These calculated values have been blurred a little, so none is exact.

The approximate r2SCAN+rVV10 with HSE06 band edges valence band offset Ev(La2Zr2O7) − Ev(AgInTe2) for the La2Zr2O7 (110) [Fd-3m]/AgInTe2 (110) [I-42d] interface is about -2.2 eV.
The approximate HSE06 hybrid DFT number for the metastable (+/0) thermodynamic transition level below the conduction band edge of the oxygen–hafnium complex (O_i–Hf_Zr) in monoclinic ZrO2 (P2_1/c, No. 14) is 4.52 eV.
At the approximate r2SCAN+rVV10 with HSE06 band edges level, the valence band offset Ev(PtTeS) − Ev(PtS2) for the PtS2/PtTeS vdW heterojunction (remark: this method failed a lab check: barrier for holes) is -0.1 eV.
The short answer is that the approximate r2SCAN meta-GGA segregation energy at the most favorable site for Pd-doped Rh at 450 K is -0.39 eV.
The value we adopt for the approximate r2SCAN+rVV10 with HSE06 band edges valence band offset Ev(MoO3) − Ev(In2Se3-oct) of the In2Se3-oct/MoO3 vdW heterojunction (remark: unreliable, as it has next to no gap; this method failed a lab check: barrier for holes) is -2.46 eV.
Entry for the vacancy–carbon complex (VO–CN) in sinoite (Si2N2O): approximate PBE0 (2+/+) thermodynamic transition level above the valence band edge = about 0.99 eV.
We report the approximate HSE06 hybrid DFT metastable (0/-) thermodynamic transition level below the conduction band edge for N on O's site next to Zr on Sc's site in cubic Sc2O3 (Ia-3) as about 0.33 eV.
The metastable (3-/4-) thermodynamic transition level below the conduction band edge that approximate HSE06 hybrid DFT assigns to a hafnium vacancy (VHf) in monoclinic HfO2 (P2_1/c, No. 14) (remark: v_Hf(-4) may not be converged) is about 4.22 eV.
Our approximate r2SCAN meta-GGA estimate of the upper-bound estimate of the three-dimensional migration energy barrier for Ga_i diffusion in rhombohedral YOF (+1 charge state) is about 2.1 eV.
